Surrogate-model predictions for possibly hypothetical materials:

ML-RPBE run on Li2NNi(010) surface (space group Cmcm) finished: E_ads(N) from RPBE = 1.23 eV
ML-HSE06 + spin-orbit coupling run on In0.1875Al0.8125As/Hg0.25Zn0.375Mg0.375S on Si0.875Ge0.125(001) (remark: this method failed a lab check) finished: VBO (In0.1875Al0.8125As relative to Hg0.25Zn0.375Mg0.375S) = 1.32 eV
ML-HSE06 + spin-orbit coupling run on Zn0.6875Cd0.3125Se/Mg0.8125Cd0.1875S0.1875Se0.8125 on Zn0.875Cd0.125Se(001) (remark: this method failed a lab check) finished: VBO (Zn0.6875Cd0.3125Se relative to Mg0.8125Cd0.1875S0.1875Se0.8125) = 0.71 eV
ML-r2SCAN+rVV10 run on cubic PbF2(110)/tetragonal NbP(001) stack (remark: this method failed a lab check) finished: work of separation W_sep = 2.42 J/m2
ML-HSE06 hybrid DFT run on AlGaLi2Te4 (space group I-4) finished: estimated band gap = 2.56 eV
ML-r2SCAN+rVV10 run on (Br5)(AsF6) (space group C2/c) finished: E_form = -1.29 eV per atom
ML-r2SCAN meta-GGA run on Ca2Sc (space group I4/mmm), Ca/Sc site exchange, charge: 0 finished: formation energy of a close antisite pair = 0.54 eV
ML-r2SCAN meta-GGA run on CdFe2O6 (space group Cmme) finished: E_form = -1.07 eV per atom
an ML model of a dielectric-dependent hybrid + spin-orbit coupling run on PbZr0.75Ti0.25O3–CaZr0.75Ti0.25O3 heterointerface, coherently strained to (001)-oriented Sr0.5Pb0.5Hf0.75Ti0.25O3 (remark: this method failed a lab check) finished: CBO (CaZr0.75Ti0.25O3 relative to PbZr0.75Ti0.25O3) = 0.49 eV
an ML model of the study of a defect (r2SCAN, against HSE06's band edges) run on In2O6SnZn (space group R3), Mo_In center (remark: further charges may be stable) finished: defect formation energy at mid-gap under the most favorable growth conditions = -2.21 eV
ML-r2SCAN, quasi-harmonic to first order run on Cu4LaO6SrY (space group P1) finished: mean linear thermal expansion coefficient at 300 K from r2SCAN = 6.3 10⁻⁶/K
ML-r2SCAN meta-GGA run on CrMnSb2 (space group P-6m2) finished: bare plasma frequency ω_pl = 3.98 eV